README: all listed values are machine-learned estimates of what the stated method would give and should not be cited as calculations or measurements. Some random noise has been added.

The ML-estimated r2SCAN result for the work of separation after relaxation of the interface between Ni(111) and AlF3(11-20) (rhombohedral trifluoride structure) containing an amount of Zr equivalent to 0.36 ML (remark: not checked against measurements) is 1.2 J/m².
[ML-estimated r2SCAN] The energy of segregation (dopant at the optimal interface site minus dopant in the semiconductor) for the Mo interstitial at the interface of SiGe(110) with an overlayer of ScRh (remark: an idealized interface) is -1.13 eV.
With ML-estimated HSE06, the pair binding energy (neutral charge states, negative if unbound) for zinc-blende CdTe containing one Si atom in place of a host Te atom and interstitial Zn as nearest neighbours is 1.9 eV.
The film-substrate work of separation (including relaxation, with the impurity remaining on the surface where it is more stable) that ML-estimated r2SCAN assigns to an interface holding H at a dose of 9.6e14 cm^-2 between Be(0001) and Mo-ended MoB2(0001) (rhombohedral MoB2 structure) (remark: not checked against measurements) is 2.4 J/m².
With ML-estimated r2SCAN, the relaxed interfacial work of separation for the Ta(110)/rhombohedral trifluoride-type AlF3(10-10) junction incorporating 1.0e15 atoms/cm² of Ti (remark: not checked against measurements) is 1.3 J/m².
In ML-estimated HSE06, the pair stabilization energy (energy saved by combining two neutral defects into a neutral complex) associated with a defect pair in In0.5Ga0.5As, with In and Ga in alternate (001) planes (the real alloy is mostly random) with substitutional Si on the As site next to interstitial Hf is 1.3 eV.
In the case of the Ca-on-Si substitution as a nearest neighbour of the Au_i defect in SiGe, ordered as zinc blende (the real alloy is random) (remark: all defects neutral), the binding energy from ML-estimated HSE06 is about 2.60 eV.
Estimated binding energy (cost of moving the two defects far apart, all species neutral) for substitutional Y in the first coordination shell of Ge substituting for Si in Si (Fd-3m) (ML-estimated HSE06): -0.2 eV.
The ML-estimated HSE06 functional places the binding energy (energy released when two neutral defects form a neutral pair) for the 1NN complex of Ga at a site normally held by Ge with W substituting for Ge in SiGe, ordered as zinc blende (the real alloy is random) at about 0.08 eV.
The ML-estimated r2SCAN data give the minimum segregation energy (interface minus semiconductor interior, at the most favourable site) for the Al-on-Si substitution sitting between the Pd2B (relaxed from COD 1511294) film and the Si(001) surface (remark: an idealized interface) as about -1.7 eV.
The neutral complex binding energy for the first-neighbour pair formed by interstitial Mn and the Cr interstitial in germanium, according to ML-estimated HSE06, is 2.60 eV.
The ML-estimated r2SCAN+rVV10 number for the film-substrate work of separation (including relaxation, with the impurity remaining on the surface where it is more stable) of the Os(0001)/tetragonal zirconia-type ZrO2(101) interface after the addition of C at a dose of 1.3e15 cm^-2 (remark: this method failed a lab check: a work of adhesion's change between two substrates) is about 1.1 J/m².
The ML-estimated r2SCAN+rVV10 functional places the relaxed separation work for W(110)/PtSi(111) (MnP structure) with a sheet density of 6.8e14 F atoms per cm² between film and substrate (remark: this method has passed no lab check, and failed one on pairs that react) at 1.06 J/m².
In this work, the segregation energy (energy change on moving the dopant from inside the semiconductor to its most stable interface site) for an interstitial vanadium atom at the plane of contact between VIr (relaxed from COD 2310206) and Si(001) (remark: an idealized interface) at the ML-estimated r2SCAN level is -1.71 eV.
This section concerns Ni on a host lattice site paired with the Cu interstitial at nearest-neighbour distance in Ge (Fd-3m), whose binding energy (neutral pair relative to its separate neutral parts, positive if bound) in ML-estimated HSE06 is about 1.4 eV.
The entry for the H-on-S substitution as a nearest neighbour of an extra Zr atom between lattice sites in zinc-blende ZnS (remark: all defects neutral) records the ML-estimated HSE06 defect-defect binding energy as about 2.9 eV.
